# Machine-learning estimates for possibly hypothetical materials

Calculations on Ta2Mo3O14 (space group P21/m) with ML-r2SCAN yield a bulk modulus of 57 GPa.
With ML-r²SCAN+D3, we obtain for amorphous GaSiTe (atomic ratio Ga:Si:Te = 5:14:81) (remark: a learned potential made the glass) a predicted gap without tail states of 1.03 eV.
Calculations on SrV2O6 (100) covered by ZnGeO3 (0001) with ML-r²SCAN+rVV10 with HSE06 band edges yield a valence offset (film less substrate) of 2.66 eV.
Calculations on the Mg (0001)/Ru (10-10) interface with ML-r²SCAN+rVV10 (remark: this method failed a lab check) yield a work of separation of 3.24 J/m².